Values estimated by a neural network for real and hypothetical materials

Within ML-r2SCAN meta-GGA, beta-NaFeO2-type GaLiSe2 is found to have a vibrational free energy (600 K) of -145 meV/atom.
Within ML-r2SCAN meta-GGA, monoclinic AlGaSrO4 (C2) is found to have a vibrational free energy (600 K) of -46 meV/atom.
hexagonal Tl6Ti2HfO13 (P63) was studied in ML-r2SCAN meta-GGA, where its vibrational free energy (600 K) equals -108 meV/atom.
Within ML-r2SCAN meta-GGA, cubic Ag7Ni (Fm-3m) is found to have a vibrational free energy (600 K) of -206 meV/atom.
hexagonal Pd2P (P-62m) was studied in ML-r2SCAN meta-GGA, where its vibrational free energy (600 K) equals -176 meV/atom.
Within ML-r²SCAN+rVV10, rhombohedral CdYAsSe (R-3m) is found to have a vibrational free energy (600 K) of -198 meV/atom.
Mn2CoSn (Imm2) was studied in ML-r2SCAN meta-GGA, where its vibrational free energy (600 K) equals -159 meV/atom.
Within ML-r2SCAN meta-GGA, orthorhombic AlBaKH6 (Pnma) is found to have a vibrational free energy (600 K) of 39 meV/atom.
Within ML-r²SCAN+rVV10, tetragonal Nb5Ba6Fr2HO (I4/mcm) is found to have a vibrational free energy (600 K) of -231 meV/atom.
Within ML-r²SCAN+rVV10, orthorhombic Ge2Pd4O3F6 (Pna21) is found to have a vibrational free energy (600 K) of -86 meV/atom.
tetragonal NiPd3 (P4/mmm) was studied in ML-r2SCAN meta-GGA, where its vibrational free energy (600 K) equals -166 meV/atom.
monoclinic CoMgSb6 (C2/m) was studied in ML-r²SCAN+rVV10, where its vibrational free energy (600 K) equals -194 meV/atom.
tetragonal Co3GdBaB3F (P4/nmm) was studied in ML-r2SCAN meta-GGA, where its vibrational free energy (600 K) equals -77 meV/atom.
Within ML-r2SCAN meta-GGA, hexagonal CdBSiO5H (P-6m2) is found to have a vibrational free energy (600 K) of 37 meV/atom.
tetragonal Bi2PtLa (P4/nmm) was studied in ML-r2SCAN meta-GGA, where its vibrational free energy (600 K) equals -273 meV/atom.
Within ML-r2SCAN meta-GGA, Ti6Ga7Cu8Ge4B3 (Imm2) is found to have a vibrational free energy (600 K) of -116 meV/atom.
Within ML-r2SCAN meta-GGA, Li2Ba2PaS5 (C2/m) is found to have a vibrational free energy (600 K) of -143 meV/atom.
half-Heusler AlLiSi was studied in ML-r2SCAN meta-GGA, where its vibrational free energy (600 K) equals -60 meV/atom.
monoclinic Y2La3As3S6O9 (P21/c) was studied in ML-r2SCAN meta-GGA, where its vibrational free energy (600 K) equals -90 meV/atom.
triclinic MnYF6 (P-1) was studied in ML-r2SCAN meta-GGA, where its vibrational free energy (600 K) equals -99 meV/atom.
K3Rb3SnO4 (P-3c1) was studied in ML-r²SCAN+U, where its vibrational free energy (600 K) equals -178 meV/atom.
tetragonal Zr2La2O5Se2 (I4/mmm) was studied in ML-r2SCAN meta-GGA, where its vibrational free energy (600 K) equals -100 meV/atom.
Within ML-r²SCAN+rVV10, triclinic ZnAcBaAsSe2 (P-1) is found to have a vibrational free energy (600 K) of -215 meV/atom.
Within ML-r²SCAN+U, CdSbAsO6 (P-31c) is found to have a vibrational free energy (600 K) of -28 meV/atom.